Machine-learning estimates, not calculations

monoclinic HfO2, Lu_Hf substitutional defect immediately neighbouring the Ni interstitial / ML-predicted HSE06 / complex binding energy for total charge +2 0.94 eV